Formula	Theory	Unrelaxed W_sep [J/m²]
monolayer BiOCl on W(110)	ML-r2SCAN+rVV10	0.63
Pt3Sn (111) contact to tin monoxide monolayer	ML-r2SCAN+rVV10	1.92
cadmium (0001) contact to bismuth telluride monolayer	ML-r2SCAN+rVV10	0.47
zinc (10-10) contact to tin diselenide monolayer	ML-r2SCAN+rVV10	0.64
monolayer phosphorene on PtTe2	ML-r2SCAN+rVV10	0.33
rhodium (100) contact to hafnium disulfide monolayer	ML-r2SCAN+rVV10	2.02
iron (100) contact to zirconium trisulfide monolayer	ML-r2SCAN+rVV10	4.32
osmium (10-10) contact to gallium(II) sulfide monolayer	ML-r2SCAN+rVV10	1.32
bismuth (01-12) contact to antimony telluride monolayer	ML-r2SCAN+rVV10	0.36
monolayer ZrSe3 on Tl(10-10)	ML-r2SCAN+rVV10	0.79
iron (100) contact to WSSe monolayer (S side down)	ML-r2SCAN+rVV10	1.27
monolayer HfSe2 on TiSe2	ML-r2SCAN+rVV10	0.25
aluminum (110) contact to tin disulfide monolayer	ML-r2SCAN+rVV10	7.56
aluminum (100) contact to tin diselenide monolayer	ML-r2SCAN+rVV10	5.86
magnesium (0001) contact to tin selenide monolayer	ML-r2SCAN+rVV10	0.66
vanadium diselenide contact to tin disulfide monolayer	ML-r2SCAN+rVV10	0.24
tantalum (110) contact to titanium trisulfide monolayer	ML-r2SCAN+rVV10	6.40
molybdenum (111) contact to phosphorene monolayer	ML-r2SCAN+rVV10	5.60
aluminum (100) contact to titanium trisulfide monolayer	ML-r2SCAN+rVV10	2.41
thallium (10-10) contact to indium monoselenide monolayer	ML-r2SCAN+rVV10	0.36
tin (100) contact to bismuth oxybromide monolayer	ML-r2SCAN+rVV10	0.28
monolayer InSe on PtTe	ML-r2SCAN+rVV10	0.31
tantalum (110) contact to bismuth telluride monolayer	ML-r2SCAN+rVV10	3.82
palladium (111) contact to tin monoxide monolayer	ML-r2SCAN+rVV10	2.35
monolayer antimonene on Tl(0001)	ML-r2SCAN+rVV10	0.49
monolayer GeS on Nb2CS2	ML-r2SCAN+rVV10	0.35
monolayer Sb2Te3 on TiSe2	ML-r2SCAN+rVV10	0.27
monolayer WSSe (Se side down) on Sb(0001)	ML-r2SCAN+rVV10	0.25
scandium (10-10) contact to tin monosulfide monolayer	ML-r2SCAN+rVV10	4.75
monolayer GaSe on Td-MoTe2	ML-r2SCAN+rVV10	0.23
tantalum (110) contact to bismuth oxybromide monolayer	ML-r2SCAN+rVV10	0.65
monolayer InSe on Td-MoTe2	ML-r2SCAN+rVV10	0.23